# Estimates from a network trained on simulations for possibly hypothetical materials (not first-principles results)

1. interface between TiBi and a-ZrO2: ML-r²SCAN (remark: a learned potential made the glass) unrelaxed interfacial separation energy per unit area 1.40 J/m2
2. interface between Hf3V and a-HfO2, with 2 interfacial O atoms per nm²: ML-r²SCAN (remark: a learned potential made the glass) unrelaxed interfacial separation energy per unit area 3.93 J/m2
3. interface between crystalline NiVC2 and a-ZrO2, with 7 interfacial O atoms per nm²: ML-r²SCAN (remark: a learned potential made the glass) unrelaxed interfacial separation energy per unit area 3.09 J/m2
4. interface between Co3Pt and a-HfO2: ML-r²SCAN (remark: a learned potential made the glass) unrelaxed interfacial separation energy per unit area 1.90 J/m2
5. interface between crystalline Zr3AlC4 and a-HfO2: ML-r²SCAN (remark: a learned potential made the glass) unrelaxed interfacial separation energy per unit area 3.14 J/m2
6. Ta3Ir on amorphous ZrO2 with 2 O/nm² between them: ML-r²SCAN (remark: a learned potential made the glass) unrelaxed interfacial separation energy per unit area 3.91 J/m2
7. interface between YNi and a-HfO2: ML-r²SCAN (remark: a learned potential made the glass) unrelaxed interfacial separation energy per unit area 3.22 J/m2
8. interface between crystalline AuPt and a-HfO2, with 7 interfacial O atoms per nm²: ML-r²SCAN (remark: a learned potential made the glass) unrelaxed interfacial separation energy per unit area 2.20 J/m2
9. interface between largely disordered CaZr and a-HfO2: ML-r²SCAN (remark: a learned potential made the glass) unrelaxed interfacial separation energy per unit area 3.68 J/m2
10. interface between crystalline BaNiN2 and a-Al2O3, with 7 interfacial O atoms per nm²: ML-r²SCAN (remark: a learned potential made the glass) unrelaxed interfacial separation energy per unit area 2.41 J/m2
11. interface between Zr3Pb and a-HfSiO4: ML-r²SCAN (remark: a learned potential made the glass) unrelaxed interfacial separation energy per unit area 1.31 J/m2
12. interface between Ir3Sb and a-ZrO2: ML-r²SCAN (remark: a learned potential made the glass) unrelaxed interfacial separation energy per unit area 0.63 J/m2
13. interface between crystalline Ir3Ru and a-Al2O3, with 2 interfacial O atoms per nm²: ML-r²SCAN (remark: a learned potential made the glass) unrelaxed interfacial separation energy per unit area 1.40 J/m2
14. Ta3Ni on amorphous HfO2 with 7 O/nm² between them: ML-r²SCAN (remark: a learned potential made the glass) unrelaxed interfacial separation energy per unit area 3.02 J/m2
15. interface between crystalline Zr3NbN4 and a-HfSiO4: ML-r²SCAN (remark: a learned potential made the glass) unrelaxed interfacial separation energy per unit area 1.37 J/m2
16. interface between crystalline NbSc and a-ZrO2: ML-r²SCAN (remark: a learned potential made the glass) unrelaxed interfacial separation energy per unit area 4.71 J/m2